Estimates for ideal, clean interfaces

* Ca(001) on TiAl-ended Ti3AlC(001) (antiperovskite structure): ML-r2SCAN+rVV10 (remark: this method has passed no lab check, and failed one on pairs that react) work of separation W_sep 1.47 J m-2
* tetragonal NbIr (100)/cubic Ta (110) junction: ML-r2SCAN+rVV10 work of separation W_sep 5.74 J m-2
* Fm-3m RbI(110) on R-3m KDyS2(10-14): ML-r2SCAN+rVV10 work of separation W_sep 0.3 J m-2
* rock salt-type HfN (110) with an Ir (001) overlayer: ML-r2SCAN+rVV10 (remark: this method has passed no lab check, and failed one on pairs that react) work of separation W_sep 5.27 J m-2
* hexagonal MoC (10-10)/cubic CsCl (100) junction: ML-r2SCAN+rVV10 (remark: this method failed a lab check: work of separation) work of separation W_sep 0.36 J m-2
* hexagonal Tc (0001)/hexagonal ScTe (10-11) junction: ML-r2SCAN+rVV10 work of separation W_sep 2.98 J m-2
* Immm K2PtS2(001) on P3121 Te(10-10): ML-r2SCAN+rVV10 work of separation W_sep 0.34 J m-2
* tetragonal HfSiS (001)/trigonal Pr2O2S (0001) junction: ML-r2SCAN+rVV10 (remark: this method failed a lab check: work of separation) work of separation W_sep 0.57 J m-2
* Cmcm TiSi2(021) on I4/mmm Gd2BiO2(103): ML-r2SCAN+rVV10 work of separation W_sep 1.41 J m-2
* TaN-terminated ε-Fe2N-type Ta2N (11−21) with a CuAu (101) overlayer: ML-r2SCAN+rVV10 (remark: this method has passed no lab check, and failed one on pairs that react) work of separation W_sep 3.14 J m-2
* orthorhombic Nb2B3 (010)/orthorhombic YGe (010) junction: ML-r2SCAN+rVV10 work of separation W_sep 3.03 J m-2
* hexagonal TaB2 (10-11)/cubic ScNiBi (110) junction: ML-r2SCAN+rVV10 (remark: this method failed a lab check: work of separation) work of separation W_sep 2.28 J m-2
* Cmcm Hf3AlN(001) on P63/mmc TaS2(0001): ML-r2SCAN+rVV10 work of separation W_sep 2.74 J m-2
* hexagonal Nb2GaC (0001)/rhombohedral MgPSe3 (0001) junction: ML-r2SCAN+rVV10 (remark: this method failed a lab check: work of separation) work of separation W_sep 3.52 J m-2
* hexagonal CdBr2 (0001)/orthorhombic YCuS2 (001) junction: ML-r2SCAN+rVV10 work of separation W_sep 0.22 J m-2
* tetragonal TiGa3 (001)/rhombohedral RbPrSe2 (0001) junction: ML-r2SCAN+rVV10 (remark: this method failed a lab check: work of separation) work of separation W_sep 0.37 J m-2